Machine-learning estimates, not calculations

Within ML-estimated r²SCAN+rVV10, trigonal Si3N4(10-10)/orthorhombic PrScO3(100) is found to have a separation work of 3.11 J/m^2.

Cd(0001) on PtSi(210) (MnP structure) was studied in ML-estimated r²SCAN+rVV10 (remark: this method has passed no lab check, and failed one on pairs that react), where its ideal work of separation (W_sep) equals 1.55 J/m^2.